Estimates for ideal, clean interfaces

ML-estimated r²SCAN+rVV10 predicts that Pm-3m LaPd3(100) grown on Pm-3m NiAl(110) has a work of separation of 3.37 J/m². ML-estimated r²SCAN+rVV10 gives Pnma Cr3C(010) grown on Pm-3m MgPd(110) a work of separation of 3.61 J/m².